Compound	Symmetry	Functional	Predicted band-gap energy [eV]
KAmS2	R-3m	ML-HSE06 hybrid DFT	1.38